A fitted model's guesses for possibly hypothetical materials.

* YHf5P6 (C2/m): ML-r2SCAN ħω_p 5.45 eV
* As4 Ba5 Pd8 Sr15 (Fmm2, no. 42): ML-r2SCAN ħω_p 1.20 eV
* La5MgAl3 (P63/mcm): ML-r2SCAN ħω_p 2.22 eV
* Ba2Y3Pd2 (C2/m): ML-r2SCAN ħω_p 2.09 eV
* Ge2 Rh3 Yb1 (Imma, no. 74): ML-r2SCAN ħω_p 2.45 eV
* As1 La1 N1 Ti1 (P4/nmm, no. 129): ML-r2SCAN ħω_p 2.89 eV
* Al1 Pd1 Rh1 Ti1 (I4̄m2, no. 119): ML-r2SCAN ħω_p 2.21 eV
* C3 Mg6 Zn1 (P1, no. 1): ML-r2SCAN, from the Fermi surface ⟨ħω_p⟩ 3.50 eV
* As1 V5 (C2/m, no. 12): ML-r2SCAN ħω_p 3.19 eV
* Dy1 Nd3 Sb4 (Cmmm, no. 65): ML-r2SCAN+rVV10 ħω_p 1.86 eV
* Hf4 Sb1 Zn1 (I4/mcm, no. 140): ML-r2SCAN, from the Fermi surface ⟨ħω_p⟩ 3.17 eV
* Ba4 Pd1 Pt2 Si1 Tl2 (Amm2, no. 38): ML-r2SCAN ħω_p 2.55 eV
* Ti10Ga6N (P-31m): ML-r2SCAN ħω_p 2.03 eV
* Ca1 Ga4 Ir2 Sr1 (Amm2, no. 38): ML-r2SCAN ħω_p 4.29 eV
* Br8 Cs1 Na2 Re1 (P1̄, no. 2): ML-r2SCAN+rVV10 ħω_p 0.69 eV
* In1 Ni9 Y2 (Cmmm, no. 65): ML-r2SCAN ħω_p 3.42 eV